# Neural-network predictions for possibly hypothetical materials (not simulated directly)

When H8C14N9ClO5 in No. 4 is calculated with ML-r2SCAN and r2SCAN+rVV10, the static dielectric constant κ is 4.3.